These calculated values have been blurred a little, so none is exact

Crystal	Space group	System	Functional	Result
Y3Al5O12	Ia-3d	Co migration by the interstitial mechanism, garnet, charge +3, unpaired electrons: 4	approximate r2SCAN meta-GGA	migration barrier for 3D percolation 1.55 eV
HfO$_2$	Pca2$_1$, #29	migration of the vanadium interstitial, polar orthorhombic, 5+ charge state	approximate HSE06 hybrid DFT	E$_m$ along [0 0 1] 1.99 eV